Al₂LuNdO₆(110) [Fm-3m] by ML-DFT (r2SCAN) (remark: 4f levels left out) => ionization potential (IP) 6.5 eV